# A fitted model's guesses for materials that may not exist (not simulated directly)

[ML-HSE06 with spin–orbit coupling] junction between ZnTe and Al0.4375In0.5625P, pseudomorphic on InP(001) (remark: this method failed a lab check): conduction band offset ΔEc (positive if lower in ZnTe) = -0.68 eV